Surrogate-model predictions

baddeleyite-type HfO2, substitutional barium on the hafnium sublattice next to interstitial sodium by ML-estimated HSE06 => binding energy (positive if they attract) (Ba_Hf(-2) + Na_i(+1) → Ba_Hf–Na_i(-1)) 0.72 eV